Rough figures, taken from calculations and perturbed at random

formula & space group & case & theory & remark & result \\
\hline
bixbyite In2O3 & - & tin atom occupying an indium site next to tin at an indium site & approximate HSE06 & - & binding energy (positive if they attract) (Sn_In(+1) + Sn_In(+1) → Sn_In–Sn_In(+2)) -0.57 eV \\
α-quartz SiO2 & - & C on O's site next to Hf on Si's site & approximate HSE06 & C_O–Hf_Si(-2) has rearranged away from the named sites & binding energy (positive if they attract) (C_O(-2) + Hf_Si(0) → C_O–Hf_Si(-2)) 0.76 eV \\
4H-SiC & - & one N atom in place of a host C atom and the S-on-C substitution on neighbouring sites & approximate HSE06 & - & binding energy evaluated at the conduction band's bottom 0.84 eV \\
zircon-type HfSiO4 & - & F on O's site next to Ti on Hf's site & approximate HSE06 & the host may rearrange around F_O(-1) & association energy for F_O(-1) + Ti_Hf(-2) → F_O–Ti_Hf(-3) -1.31 eV \\
wurtzite BeO & P63mc & complex of a vacancy on the Be sublattice and a single Be vacancy at nearest-neighbour separation & approximate HSE06 & v_Be–v_Be(+1) can rearrange into a lower defect; the host may rearrange around v_Be–v_Be(+1); v_Be–v_Be can rearrange into a lower defect & energy lowering upon pairing, v_Be(0) + v_Be(+1) → v_Be–v_Be(+1) 0.53 eV \\
zinc-blende SiGe & - & B_Ge-B_Ge complex, an ordered alloy & approximate HSE06 & - & Fermi-level-dependent binding energy at mid-gap -0.47 eV \\
polar orthorhombic HfO2 & - & 1NN complex of the N_O substitutional defect with the N-on-O substitution & approximate HSE06 & - & association energy for N_O(-1) + N_O(-1) → N_O–N_O(-2) -0.08 eV \\
zinc-blende GaP & - & Mg on Ga's site next to a vacancy of P & approximate HSE06 & v_P can rearrange into a lower defect & pair binding energy at total charge +2 1.61 eV \\